Approximate values from a learned model for possibly hypothetical materials (not first-principles results)

When the junction between β-Al$_{0.75}$In$_{0.25}$GaO$_{3}$ and β-Al$_{0.5}$In$_{0.25}$Ga$_{1.25}$O$_{3}$ on β-Al$_{1.25}$In$_{0.5}$Ga$_{0.25}$O$_{3}$(−201) is calculated with an ML model of a dielectric-dependent hybrid + spin-orbit coupling (remark: this method failed a lab check), the VBO (first layer − the second layer) is -0.11 eV.
When a-BaO-SnO$_{2}$ (47 mol% SnO$_{2}$, balance BaO) is calculated with ML-r²SCAN+rVV10 (remark: a learned potential made the glass), the density ρ is 5.76 g/cc.
We ran ML-r2SCAN on Ni$_{5}$Pt [No. 123] and found that its heat of formation is -0.01 eV per atom.
We ran ML-HSE06 on BH$_{3}$Se [No. 26] and found that its predicted bandgap energy is 5.21 eV.